# Neural-network predictions for possibly hypothetical materials

1. trigonal MgInCsH (P3m1, #156): ML-HSE06 hybrid DFT estimated Eg 0.00 eV
2. rhombohedral Ru2NiY4 (R-3m, #166): ML-r2SCAN meta-GGA free-carrier plasma frequency 3.25 eV
3. monoclinic ZnCdMgO3 (Pm, #6): ML-r2SCAN and HSE06 ε(0) 7.9
4. Cu3Mo2O9 (P-1), at 300 K: ML-r2SCAN+U isotopically pure lattice thermal conductivity 1.17 W m-1 K-1
5. amorphous B0.7Sc0.3O0.91N0.39 on monolayer MoTe2: ML-r2SCAN with hybrid band edges (remark: a learned potential made the glass; this method failed a lab check) conduction band offset (barrier for electrons) 2.12 eV
6. cubic ordered Ga0.75Al0.25N (P-43m, #215), Si-for-Al substitution: ML-r2SCAN with HSE06 band edges (remark: further charges may be stable) (+/0) thermodynamic transition level above the valence band edge 3.62 eV
7. In0.9375Al0.0625As0.875Sb0.125/AlP0.375As0.625 heterojunction, coherently strained to (001)-oriented GaSb: ML-HSE06 + spin-orbit coupling (remark: this method failed a lab check) valence band step from AlAs0.625P0.375 to In0.9375Al0.0625As0.875Sb0.125 0.33 eV
8. Ga14Sb17Te69 glass (at.%): ML-HSE06 hybrid DFT (remark: a learned potential made the glass) estimated bandgap without tail states 1.26 eV
9. Si17As30Te15Se38 glass (at.%): ML-r2SCAN+D3 (remark: a learned potential made the glass) estimated bandgap without tail states 1.64 eV
10. 1L-WSe2/a-HfO2 interface: ML-r2SCAN with hybrid band edges (remark: a learned potential made the glass; this method failed a lab check) conduction band offset (barrier for electrons) 1.53 eV
11. MgTe (Pbcn), (110) surface: ML-r2SCAN meta-GGA valence band maximum below the vacuum level 6.05 eV
12. double-layer NbTe4I: ML-r2SCAN+rVV10 (remark: this method failed a lab check) work of adhesion (Wad) 0.284 J m⁻²
13. orthorhombic Pt2LaBa3O9 (Ima2, #46), Pt-on-Ba antisite: ML-DD-RSH-CAM (remark: further charges may be stable) (+/0) thermodynamic transition level above the valence band edge 0.84 eV
14. (TiO2)0.75(Nb2O5)0.25 glass: ML-r2SCAN+rVV10 (remark: a learned potential made the glass) elastic modulus (E) 98 GPa
15. trigonal gallium vanadate (P3_121, #152): ML-r2SCAN meta-GGA (remark: without LO-TO splitting) top zone-centre optical mode 1002 1/cm
16. tetragonal AlSn8As3Se4 (P4/mmm, #123): ML-r2SCAN meta-GGA incompressibility 61 GPa
17. (SiO2)0.633(MgO)0.347(Y2O3)0.02 glass: ML-HSE06 hybrid DFT (remark: a learned potential made the glass) estimated bandgap with tail states 5.55 eV
18. Ca3Ni4Ga4 (I-43m): ML-r2SCAN, quasi-harmonic to first order r²SCAN orientation-averaged coefficient of linear thermal expansion at 300 K 12.8 ppm/°C
19. MgAg4Al (Amm2): ML-r2SCAN meta-GGA free-carrier plasma frequency 7.26 eV
20. cubic TiGe3O8 (Ia-3, #206): ML-r2SCAN meta-GGA electronic dielectric constant 4.88
21. Fm-3m Pt(111) on Pnma Ca3AsN(100), fit 4: ML-r2SCAN+rVV10 with HSE06 band edges (remark: this method failed a lab check) ΦBn 1.48 eV
22. Ga15In6Te79 glass (at.%): ML-r2SCAN+rVV10 (remark: a learned potential made the glass) formation energy per atom (E_form) -0.10 eV per atom
23. amorphous Ge16Sb25Se59: ML-HSE06 hybrid DFT (remark: a learned potential made the glass) estimated bandgap without tail states 1.99 eV
24. half-Heusler LiAlSi(100) covered by rhombohedral Bi2Te3(0001): ML-r2SCAN+rVV10 with HSE06 band edges valence band step from LiAlSi to Bi2Te3 -0.72 eV
25. orthorhombic AlGa2Pd (Ccce, #68), (312) facet: ML-r2SCAN meta-GGA γ_surf 0.98 J m⁻²
26. Ca3LaSc7O15 (Pnma): ML-B3LYP (remark: without LO-TO splitting) top zone-centre optical mode 721 1/cm
27. rhombohedral Ag4ScTm3S8 (R3, #146), Tm vacancy hopping, ion charge: 1, path: the easiest: ML-HSE06 on a learned potential's paths diffusion energy barrier 1.24 eV
28. tetragonal Au8Ag2Ge (P4/mmm, #123), (102) facet: ML-r2SCAN meta-GGA electron work function 4.87 eV
29. hexagonal WC(10-10) on orthorhombic Sr2Sn(100): ML-r2SCAN+rVV10 with HSE06 band edges (remark: this method failed a lab check) ΦBn 0.41 eV
30. triclinic HfAs2O6F2 (P-1, #2): ML-r2SCAN+rVV10 estimated Eg 4.56 eV
31. TiTa2O7 (Pnma): ML-r2SCAN+rVV10 hole effective mass mh* 3.4 m_0
32. Mg2IrAl3 (P63/mmc), (21-30) surface: ML-r2SCAN meta-GGA electron work function 3.89 eV